Approximate values: calculated results with some random noise added.

The approximate HSE06 association energy for Si_In^{•} + V_Ga′′′ ⇌ (Si_In–V_Ga)′′ (positive if bound) for Si at the In position neighboring the Ga vacancy in CuAu-I ordered In0.5Ga0.5As (compositionally ordered alloy) (remark: Si_In–v_Ga can rearrange into a lower defect; v_Ga can rearrange into a lower defect) is about 1.14 eV.
The entry for N at the O position neighboring N at the O position in monoclinic ZrO2 (P21/c, No. 14) records the approximate HSE06 association energy for N_O′ + N_O′ ⇌ (N_O–N_O)′′ (positive if bound) as about -0.17 eV.
For reference, the approximate HSE06 association energy for In_Sn′ + Y_Sn^{•} ⇌ (In_Sn–Y_Sn)^{×} (positive if bound) for In at the Sn position neighboring Y at the Sn position in alpha-SnO is about 0.48 eV.
The predicted association energy for Fe_Ga′ + Si_Ga^{•} ⇌ (Fe_Ga–Si_Ga)^{×} (positive if bound) for Fe at the Ga position neighboring Si at the Ga position in beta-Ga2O3 (C2/m, No. 12), using approximate HSE06, is 0.7 eV.
System: La on Hf's site next to N on O's site in monoclinic HfO2 (P21/c) (remark: La_Hf–N_O(+1) has rearranged away from the named sites; the host may rearrange around La_Hf–N_O(+1)); functional: approximate PBE0; association energy for La_Hf′ + N_O^{••} ⇌ (La_Hf–N_O)^{•} (positive if bound): about 1.36 eV.
The approximate HSE06 prediction for the association energy for n-type limit, E_F = E_c (positive if bound) of a Si-on-C antisite neighboring vanadium at the Si position in 4H-SiC is about 0.70 eV.
As for Mg on In's site next to a vacancy of In in zinc-blende InP (F-43m) (remark: Mg_In–v_In(0) can rearrange into a lower defect; the host may rearrange around Mg_In–v_In(0); Mg_In–v_In can rearrange into a lower defect; v_In can rearrange into a lower defect), the association energy for E_F = E_v + E_g/2 (positive if bound) with approximate HSE06 comes out at about 1.3 eV.
We consider F at the O position neighboring P at the Si position in zircon-type ZrSiO4 (remark: the host may rearrange around F_O(-1)), for which the approximate HSE06 association energy for F_O′ + P_Si^{•} ⇌ (F_O–P_Si)^{×} (positive if bound) is 1.8 eV.
Evaluating the association energy for As_Ge′ + H_i^{•} ⇌ (As_Ge–H_i)^{×} (positive if bound) for As at the Ge position neighboring H at an interstitial site in tetragonal GeO2 with approximate HSE06 gives 0.63 eV.
In the approximate PBE0 description of Al at the Y position neighboring the O self-interstitial in cubic Y2O3, the association energy for Al_Y^{•} + O_i^{•} ⇌ (Al_Y–O_i)^{••} (positive if bound) is about 1.25 eV.
Checked the approximate r²SCAN association energy for Zr_Al^{×} + Zr_Al^{•} ⇌ (Zr_Al–Zr_Al)^{•} (positive if bound) for Zr at the Al position neighboring Zr at the Al position in wurtzite AlN (P63mc, No. 186) and got 0.69 eV.
